Estimated by a model fitted to DFT

surrogate r2SCAN+rVV10 predicts that TiSi₂ (001) [Fddd] grown on rhombohedral SrSn₂As₂ (0001) has an interfacial work of separation of 1.11 J m-2.
surrogate r2SCAN+rVV10 predicts that P42/n Zr3Ge(100) on P6/mmm ScB2(11-20) has an interfacial work of separation of 4.23 J m-2.
surrogate r2SCAN+rVV10 predicts that Pnma Ni2Ge(100) on R-3m BaTiF6(10-10) (remark: this method failed a lab check: work of separation) has an interfacial work of separation of 0.53 J m-2.
surrogate r2SCAN+rVV10 predicts that Im-3m W(100) on Cmcm TiSi2(001) has an interfacial work of separation of 4.69 J m-2.
surrogate r2SCAN+rVV10 gives hexagonal ZnO (101̄0) grown on orthorhombic Cs₂Se₃ (110) an interfacial work of separation of 0.57 J m-2.
surrogate r2SCAN+rVV10 predicts that chalcopyrite-type CuPN₂ (101) grown on cubic CdSe (110) has an interfacial work of separation of 1.07 J m-2.
surrogate r2SCAN+rVV10 gives fcc Ag (100) grown on hexagonal Nb₃S₄ (101̄0) an interfacial work of separation of 1.47 J m-2.
surrogate r2SCAN+rVV10 predicts that orthorhombic P (010) grown on orthorhombic LaFeO₃ (100) has an interfacial work of separation of 0.44 J m-2.
surrogate r2SCAN+rVV10 gives orthorhombic Cu₃Sn (001) grown on cubic TiRu (110) an interfacial work of separation of 3.15 J m-2.
surrogate r2SCAN+rVV10 predicts that P63/mcm Y5Si3(10-10) on P63/mmc Be(10-10) has an interfacial work of separation of 2.84 J m-2.
surrogate r2SCAN+rVV10 predicts that hexagonal YGa₂ (0001) grown on α2-Ti₃Al (101̄0) has an interfacial work of separation of 3.14 J m-2.
surrogate r2SCAN+rVV10 predicts that orthorhombic Pd₇Se₄ (010) grown on tetragonal TiGa₃ (112) has an interfacial work of separation of 2.65 J m-2.
surrogate r2SCAN+rVV10 gives P63mc InN(10-10) on Immm Na2PtO2(011) an interfacial work of separation of 0.9 J m-2.
surrogate r2SCAN+rVV10 predicts that P4/mbm YB4(001) on Pm-3m TbZn(100) has an interfacial work of separation of 3.99 J m-2.
surrogate r2SCAN+rVV10 gives C2/c LaNbO4(010) on P2/c GdTaO4(001) an interfacial work of separation of 2.23 J m-2.
surrogate r2SCAN+rVV10 gives tetragonal Sn (110) grown on rhombohedral AgInO₂ (011̄2) (remark: this method failed a lab check: work of separation) an interfacial work of separation of 0.97 J m-2.
surrogate r2SCAN+rVV10 gives orthorhombic SrSi₆N₈ (010) grown on rhombohedral KLaTe₂ (0001) an interfacial work of separation of 0.35 J m-2.
surrogate r2SCAN+rVV10 predicts that I4/mcm Zr2Ni(101) on Fm-3m LiCl(100) (remark: this method failed a lab check: work of separation) has an interfacial work of separation of 0.64 J m-2.
surrogate r2SCAN+rVV10 gives TiSi₂ (021) [Cmcm] grown on hexagonal Ru (0001) an interfacial work of separation of 4.45 J m-2.
surrogate r2SCAN+rVV10 gives orthorhombic Zr₃AlN (010) grown on α-Ti₂Se (110) an interfacial work of separation of 3.42 J m-2.
surrogate r2SCAN+rVV10 predicts that hexagonal Nb₂GaC (0001) grown on trigonal BaMg₂As₂ (101̄1) (remark: this method failed a lab check: work of separation) has an interfacial work of separation of 1.82 J m-2.
surrogate r2SCAN+rVV10 gives fcc Cu (110) grown on rhombohedral RbLaO₂ (101̄4) (remark: this method failed a lab check: work of separation) an interfacial work of separation of 1.21 J m-2.
surrogate r2SCAN+rVV10 predicts that fcc Rh (110) grown on hexagonal Ta₂GaC (0001) has an interfacial work of separation of 6.19 J m-2.
surrogate r2SCAN+rVV10 gives rhombohedral RbLaS₂ (101̄4) grown on cubic InP (110) an interfacial work of separation of 0.6 J m-2.